Estimates, from a fitted model

material=Ba5Cr3F19, property=ML-estimated high-frequency dielectric constant, value=2.2